Surrogate-model predictions

ML-estimated HSE06 gives Ge on Al's site next to In on Al's site in alpha-Al2O3 (R-3c) a binding energy for Ge_Al^1- + In_Al^0 ⇌ (Ge_Al-In_Al)^1- (> 0 is attractive) of 0.15 eV.
surrogate HSE06 gives F on O's site next to interstitial C in monoclinic HfO2 (P21/c) a binding energy for F_O^1+ + C_i^0 ⇌ (F_O-C_i)^1+ (> 0 is attractive) of 0.22 eV.
estimated HSE06 predicts that the Y_Si–Ni_i complex in 4H-carborundum has a binding energy for Y_Si^0 + Ni_i^1+ ⇌ (Y_Si-Ni_i)^1+ (> 0 is attractive) of 1.18 eV.
surrogate HSE06 predicts that a substitutional As atom next to a vanadium interstitial defect in diamond-cubic germanium has a binding energy for As_Ge^1+ + vanadium_i^1+ ⇌ (As_Ge-vanadium_i)^2+ (> 0 is attractive) of -0.13 eV.